These calculated values have been blurred a little, so none is exact

At the approximate HSE06 level, the N_O-H_i pair in monoclinic HfO2 in P21/c (remark: the host may rearrange around N_O–H_i(+6); N_O–H_i(+6) may not be converged; the host may rearrange around N_O–H_i(+5); N_O–H_i(+5) may not be converged) shows a thermodynamic charge transition level (+6/+5) from the valence band of 0.6 eV.